These calculated values have been blurred a little, so none is exact

{"formula": "m-HfO2", "case": "Sr at a site normally held by Hf in the first coordination shell of a single H interstitial", "xc": "approximate HSE06", "remark": "the host may rearrange around Sr_Hf–H_i(+1); the host may rearrange around Sr_Hf(0)", "binding energy for Sr_Hf(0) + H_i(+1) → Sr_Hf–H_i(+1) [eV]": -0.16}